Calculated results with some random noise added

Task: estimate the approximate DFT-HSE06 result for the Hf–Hf complex (Hf_Y–Hf_Y) in bixbyite O3Y2.
Answer: transition level ε(+/0) measured down from the CBM 0.65 eV

Q: What does approximate DFT-HSE06 give for a C vacancy in 4H-CSi [No. 186]?
A: The transition level ε(2+/+) measured down from the CBM is 1.23 eV.

Q: What does approximate DFT-HSE06 give for the Fe–Mg complex (Fe_Ga–Mg_Ga) in β-Ga2O3 [No. 12]?
A: The transition level ε(+/0) measured down from the CBM is 3.53 eV.

Task: estimate the approximate DFT-HSE06 result for a Te vacancy in zinc-blende TeZn (remark: v_Te can rearrange into a lower defect).
Answer: transition level ε(2+/0) measured down from the CBM 1.35 eV

Q: What does approximate DFT-HSE06 give for the C–C complex (C_Al–C_Al) in α-Al2O3 [No. 167] (remark: C_Al–C_Al(-4) may not be converged)?
A: The transition level ε(2−/4−) measured down from the CBM is 2.31 eV.

Q: What does approximate DFT-HSE06 give for the Sb–Sb complex (Sb_Si–Sb_Si) in diamond cubic Si [No. 227]?
A: The transition level ε(2+/+) measured down from the CBM is 0.27 eV.

Q: What does approximate DFT-HSE06 give for Mg on the Zr site in monoclinic O2Zr [No. 14] (remark: the host may rearrange around Mg_Zr(+1))?
A: The transition level ε(+/0) measured down from the CBM is 4.4 eV.

Q: What does approximate DFT-HSE06 give for the Hf–vacancy complex (Hf_Ge–V_O) in α-quartz GeO2 [No. 152]?
A: The transition level ε(2+/0) measured down from the CBM is 2.06 eV.